Estimated by a model fitted to DFT

1. K(110) on top of LiGaO2(010): ML-r2SCAN+rVV10 (remark: this method failed a lab check: a work of adhesion's change between two substrates) work of separation (WoS) 0.7 J/m^2
2. fcc Au(111) deposited on bcc Cr(111): ML-r2SCAN+rVV10 work of interfacial separation 3.4 J/m^2
3. zinc-blende ZnTe(110) deposited on tetragonal AlInAs2(100) [zincblende (110)]: ML-r2SCAN+rVV10 work of interfacial separation 1.4 J/m^2
4. hexagonal LaBr3(10-10) deposited on tetragonal LaCuOSe(100): ML-r2SCAN+rVV10 work of interfacial separation 0.4 J/m^2
5. orthorhombic BaPd(010) deposited on hexagonal LaZn5(0001): ML-r2SCAN+rVV10 work of interfacial separation 1.6 J/m^2
6. orthorhombic Pb2OClF(111) deposited on trigonal SrMg2As2(0001): ML-r2SCAN+rVV10 work of interfacial separation 1 J/m^2
7. Pm-3m HfRu(100) on Pnma GeS(100): ML-r2SCAN+rVV10 (remark: this method failed a lab check: work of separation) work of interfacial separation 2.7 J/m^2
8. hexagonal Nb4AlC3(0001) deposited on Pu2C3-type Y2C3(100): ML-r2SCAN+rVV10 work of interfacial separation 2.9 J/m^2
9. cubic LaMg(110) deposited on orthorhombic Pt2Ge3(100): ML-r2SCAN+rVV10 work of interfacial separation 3 J/m^2
10. cubic SrHg(110) deposited on hexagonal Be(0001): ML-r2SCAN+rVV10 work of interfacial separation 1.9 J/m^2
11. L21 Co2MnAl(100) deposited on trigonal TiS2(0001): ML-r2SCAN+rVV10 (remark: this method failed a lab check: work of separation) work of interfacial separation 2.2 J/m^2
12. orthorhombic Cu3Ge(100) deposited on CrB-type TaB(010): ML-r2SCAN+rVV10 work of interfacial separation 3.9 J/m^2
13. Pnma ScAlO3(100) on Pca21 HfO2(100): ML-r2SCAN+rVV10 work of interfacial separation 2.5 J/m^2
14. cubic V3Si(110) deposited on cubic BAs(110): ML-r2SCAN+rVV10 (remark: this method failed a lab check: work of separation) work of interfacial separation 4.3 J/m^2
15. hexagonal MnTe(0001) deposited on InSe(0001) (P-6m2): ML-r2SCAN+rVV10 work of interfacial separation 0.2 J/m^2
16. orthorhombic CoGe2(110) deposited on fcc Ag(110): ML-r2SCAN+rVV10 work of interfacial separation 2.1 J/m^2
17. bcc Li(111) deposited on hexagonal Zr5Al3C(0001): ML-r2SCAN+rVV10 work of interfacial separation 2.1 J/m^2
18. antifluorite Ir2P(111) deposited on monoclinic CoGe(001): ML-r2SCAN+rVV10 work of interfacial separation 3.9 J/m^2
19. rhombohedral SnSb2Te4(0001) deposited on orthorhombic AlGaN2(100) [wurtzite (11-20)]: ML-r2SCAN+rVV10 work of interfacial separation 0.5 J/m^2
20. rock-salt InTe(110) deposited on cubic GaSb(110): ML-r2SCAN+rVV10 (remark: this method failed a lab check: work of separation) work of interfacial separation 0.8 J/m^2
21. Fd-3m LaPt2(110) on Pnma Co2Si(100): ML-r2SCAN+rVV10 work of interfacial separation 3.3 J/m^2
22. cubic LaPd3(100) deposited on rock-salt MgO(100): ML-r2SCAN+rVV10 (remark: this method failed a lab check: work of separation) work of interfacial separation 1.3 J/m^2
23. cubic SrS(100) deposited on scheelite CaWO4(001): ML-r2SCAN+rVV10 work of interfacial separation 0.4 J/m^2
24. tetragonal Sn(110) deposited on hexagonal NiAs(10-10): ML-r2SCAN+rVV10 work of interfacial separation 1.4 J/m^2